We used a machine-learned model to estimate what the named method would give for every value below; these are not calculations or measurements. Some random noise has been added.

Going by ML-estimated DFT-HSE06, the binding energy of the complex (neutral pair from neutral constituents, > 0 is attractive) for Cu on Ce's site next to Pd on Ce's site in ceria (CeO2) (Fm-3m) should be -0.1 eV.
The table lists the ML-estimated DFT-HSE06 pair binding energy (positive = bound) for neutral pair from neutral constituents for a pair made of P at the N position and Si at the N position in wurtzite gallium mononitride (P6<sub>3</sub>mc) as about 0.5 eV.
Method: ML-estimated DFT-HSE06; property: binding energy of the complex for neutral pair from neutral constituents (> 0 is attractive); structure: a vacancy of O next to interstitial F in ceria (CeO2) (Fm-3m); value: 4.62 eV.
The ML-estimated DFT-HSE06 prediction for the binding energy (positive if they attract) (between neutral defects) of the vacancy–Ru complex (V_W–Ru_W) in tungstenite (S2W) (P6_3/mmc) is 0.5 eV.
The ML-estimated DFT-HSE06 prediction for the binding energy (positive if they attract) (between neutral defects) of the Si_Te–Znᵢ complex in zinc-blende cadmium telluride is 2.0 eV.
The binding energy (positive if they attract) (between neutral defects) that ML-estimated DFT-HSE06 assigns to the Na-Ru pair (Naᵢ–Ruᵢ) in θ-aluminium oxide (C2/m) is 0.58 eV.
Using ML-estimated DFT-HSE06, we find that the binding energy of the complex (neutral pair from neutral constituents, positive if bound) for a substitutional sodium impurity at the silicon site paired with an interstitial scandium atom in ZrSiO₄ (I4₁/amd) is 9.75 eV.
Based on ML-estimated DFT-HSE06, the pair binding energy (positive means attraction) for neutral pair from neutral constituents for the Mo-Ga pair (Mo_i–Ga_Hf) in tetragonal HfSiO4 (#141) is estimated at about 6.5 eV.
The value we adopt for the ML-estimated DFT-HSE06 E_b for neutral pair from neutral constituents (positive = bound) of a nearest-neighbor Br_O–Fe_i pair in tetragonal OSn is about -0.32 eV.
For the binding energy of the complex (energy released on pairing) for neutral defects for the Ca–Zn complex (CaTi–ZnTi) in rutile titanium dioxide (P4₂/mnm, No. 136), the ML-estimated DFT-HSE06 value is -0.9 eV.
Next is the Ni–B complex (Ni(i)–B(i)) in zinc-blende CdTe (F-43m, #216), where ML-estimated DFT-HSE06 puts the complex binding energy (positive if bound) for neutral defects at 2.3 eV.
Note on a B substitutional on Ga adjacent to a Ti interstitial defect in zinc-blende GaSb: complex binding energy for neutral defects (positive = bound) with ML-estimated DFT-HSE06 is about 0.8 eV.
Note on the Hf–Al complex (Hf_Si–Alᵢ) in 4H-SiC: binding energy Eb for neutral pair from neutral constituents (positive means attraction) with ML-estimated DFT-HSE06 is 0.45 eV.
The ML-estimated DFT-HSE06 functional places the binding energy (positive if they attract) (between neutral defects) for interstitial Hf next to interstitial Zr in 4H-SiC (P63mc) at about 2.6 eV.
For the binding energy (positive if they attract) (between neutral defects) of the Ca-vacancy pair (Ca_La–V_La) in hexagonal La2O3 (P-3m1), ML-estimated DFT-HSE06 yields -0.8 eV.
